Machine-learning estimates, not calculations

Within ML-estimated r2SCAN+rVV10, a Ni3Si(111)/Sb(01-15) stack is found to have a separation work of 1.82 J m-2.
a Na3OCl(100)/monoclinic Al2O3(100) stack was studied in ML-estimated r2SCAN+rVV10, where its separation work equals 0.74 J m-2.
Within ML-estimated r2SCAN+rVV10, a SrY2O4(100)/InGaO3(0001) stack is found to have a separation work of 2.2 J m-2.
a Na(100)/CaBr2(100) stack was studied in ML-estimated r2SCAN+rVV10 (remark: this method failed a lab check: work of separation), where its separation work equals 0.19 J m-2.
Within ML-estimated r2SCAN+rVV10, Ir(001) in contact with Mo2N(001) (remark: this method has passed no lab check, and failed one on pairs that react) is found to have an ideal work of separation (W_sep) of 4.57 J m-2.
Within ML-estimated r2SCAN+rVV10, C2/m Ni3Sn4(001) on P63/mmc Pt2B(10-10) is found to have a separation work of 2.49 J m-2.
Within ML-estimated r2SCAN+rVV10, Fm-3m Al(100) on Pnma IrSi(011) is found to have a separation work of 2.64 J m-2.
Within ML-estimated r2SCAN+rVV10, an YGe3(010)/VRh3(111) stack is found to have a separation work of 4.09 J m-2.
Fm-3m Co2MnGe(111) on Im-3m Nb(110) was studied in ML-estimated r2SCAN+rVV10, where its separation work equals 4.8 J m-2.
a β-W(111)/tetragonal ZrO2(101) stack was studied in ML-estimated r2SCAN+rVV10 (remark: this method failed a lab check: work of separation), where its separation work equals 2.81 J m-2.
Within ML-estimated r2SCAN+rVV10, a Mo(110)/ZnTe(100) stack (remark: this method failed a lab check: work of separation) is found to have a separation work of 2.12 J m-2.
a Pt(110)/Ta2C(0001) stack was studied in ML-estimated r2SCAN+rVV10, where its separation work equals 6.24 J m-2.